# Values estimated by a neural network for known or invented materials (not first-principles results)

A (0001) slab of TiSiAl in P63/mmc, #194 was studied in ML-r2SCAN, where its r2SCAN-calculated hydrogen adsorption energy ΔE_H equals -0.2 eV.
Within ML-r²SCAN+rVV10, NbS2/ZrS2 monolayer is found to have a work of separation without relaxation of 0.3 J m⁻².